Surrogate-model predictions for real and hypothetical materials

The (Ac_Ti + Ti_Ac) defect complex in actinium titanium oxide (Ac2TiO5) (Pnma) (charge: 0) was studied in ML-r2SCAN, where its ΔE for site exchange of a nearby atom pair equals 3.49 eV.
Within ML-r2SCAN+rVV10, the (110) surface of scandium gallium antimonide (Sc5Ga2Sb) (Cmcm) is found to have an E_vac − EF of 3.46 eV.
Within ML-r2SCAN with HSE06 band edges, Ca on the Be site in calcium beryllium selenide (CaBe3Se4) (P-43m) (growth conditions most conducive to defect formation) (remark: further charges may be stable) is found to have a formation energy ΔEf with the Fermi level at the center of the bandgap of 0.84 eV.
Within ML-r2SCAN, the (100) surface of Fe-Ag compound Fe9Ag (P4/m) is found to have an E_vac − EF of 3.94 eV.
Within ML-HSE06, a neutral O vacancy in SrP2O6 (P-31m) (O-rich) is found to have a ΔEf of 5.00 eV.
Sb3Nb on amorphous HfSiO4 was studied in ML-r2SCAN (remark: a learned potential made the glass; this method failed a lab check), where its eWF equals 4.73 eV.
Within ML-r2SCAN+rVV10, ordered InBr0.2Cl0.8 (I4/m) (temperature: 300 K) is found to have a lattice thermal conductivity κ_pure of isotopically pure material of 0.46 W/m·K.
LiF (001) (rock salt type) covered by Pd (111) was studied in ML-r2SCAN+rVV10 (remark: this method failed a lab check), where its interfacial work of separation equals 0.48 J m-2.